Approximate values from a learned model for possibly hypothetical materials (not calculations):

[ML-r2SCAN on a learned potential's paths] Ga2O3 (Ia-3), O migration by the vacancy mechanism, charge: -2, path: the easiest: migration energy ΔE_m = 1.10 eV
[ML-r2SCAN on a learned potential's paths] cubic Si7S (P-43m), V_Si migration, path: the easiest: migration energy ΔE_m = 0.42 eV
[ML-r2SCAN on a learned potential's paths] chalcopyrite CuBTe2, V_Cu migration, path: the easiest: migration energy ΔE_m = 0.73 eV
[ML-r2SCAN on a learned potential's paths] tetragonal PdGa (P42/mnm), gallium hopping between interstitial positions, path: the easiest: migration energy ΔE_m = 0.26 eV
[ML-r2SCAN+rVV10 on a learned potential's paths] cubic calcium telluride (F-43m), V_Te migration, ion charge: -2, path: the easiest: migration energy ΔE_m = 0.67 eV
[ML-r2SCAN on a learned potential's paths] tetragonal EuCo2Si2 (I4/mmm), cobalt hopping between interstitial positions, path: the easiest: migration energy ΔE_m = 1.19 eV
[ML-HSE06 on a learned potential's paths] RbThSe2Cl (P21/m), Rb migration by the vacancy mechanism, charge: 1, path: the easiest: migration energy ΔE_m = 0.65 eV
[ML-r2SCAN+rVV10 on a learned potential's paths] orthorhombic K2TiTe3 (Cmc21), tellurium hopping between interstitial positions, path: the easiest: migration energy ΔE_m = 0.33 eV
[ML-HSE06 on a learned potential's paths] orthorhombic YGaO3 (Pnma), V_Y migration, ion charge: 3, path: the easiest: migration energy ΔE_m = 3.43 eV
[ML-HSE06 on a learned potential's paths] CaPdIrO6 (P-31c), Pd migration by the interstitial mechanism, charge: 2, path: the easiest: migration energy ΔE_m = 0.99 eV
[ML-r2SCAN on a learned potential's paths] Ti2V2C7S8 (P3), S migration by the vacancy mechanism, path: the easiest: migration energy ΔE_m = 1.56 eV
[ML-HSE06 on a learned potential's paths] rhombohedral Ra12ZrSn7O28 (R-3), radium hopping between interstitial positions, ion charge: 2, path: the easiest: migration energy ΔE_m = 0.73 eV
[ML-r2SCAN on a learned potential's paths] tetragonal ordered ZnSe0.2S0.8 (I-4), selenium hopping between interstitial positions, ion charge: 2, path: the easiest: migration energy ΔE_m = 0.47 eV
[ML-HSE06 on a learned potential's paths] monoclinic AgBiP2S6 (P21), sulfur hopping between interstitial positions, path: the easiest: migration energy ΔE_m = 0.55 eV
[ML-r2SCAN on a learned potential's paths] Zn4OsO6 (R-3c), Zn migration by the interstitial mechanism, path: the easiest: migration energy ΔE_m = 0.49 eV
[ML-r2SCAN on a learned potential's paths] monoclinic HfTaCP (Pm), V_P migration, path: the easiest: migration energy ΔE_m = 2.92 eV
[ML-HSE06 on a learned potential's paths] triclinic NaC6O3NH2I2 (P-1), sodium hopping between interstitial positions, ion charge: 1, path: the easiest: migration energy ΔE_m = 0.30 eV
[ML-r2SCAN on a learned potential's paths] trigonal BaGeWO6 (P-31c), barium hopping between interstitial positions, ion charge: 2, path: the easiest: migration energy ΔE_m = 0.79 eV
[ML-HSE06 on a learned potential's paths] tetragonal Ba2HfSe4 (P42/ncm), V_Se migration, ion charge: -2, path: the easiest: migration energy ΔE_m = 0.66 eV
[ML-r2SCAN on a learned potential's paths] monoclinic BiZrO4 (P2/c), V_Bi migration, ion charge: 3, path: the easiest: migration energy ΔE_m = 2.15 eV
[ML-HSE06 on a learned potential's paths] monoclinic Zr3SnO8 (P2), V_O migration, ion charge: -2, path: the easiest: migration energy ΔE_m = 1.04 eV
[ML-HSE06 on a learned potential's paths] monoclinic ScSi2O6 (P2/c), V_O migration, ion charge: -2, path: the easiest: migration energy ΔE_m = 0.92 eV
[ML-r2SCAN on a learned potential's paths] tetragonal MnInGe (P4/nmm), V_Mn migration, path: the easiest: migration energy ΔE_m = 1.28 eV
[ML-HSE06 on a learned potential's paths] orthorhombic Nd3TaO7 (Cmcm), V_Nd migration, ion charge: 3, path: the easiest: migration energy ΔE_m = 2.09 eV